A fitted model's guesses for real and hypothetical materials (not simulated directly)

Within ML-r²SCAN, a-Co53Ni11Ta12Zr24 (remark: a learned potential made the glass) is found to have a gravimetric density of 9.49 g cm⁻³.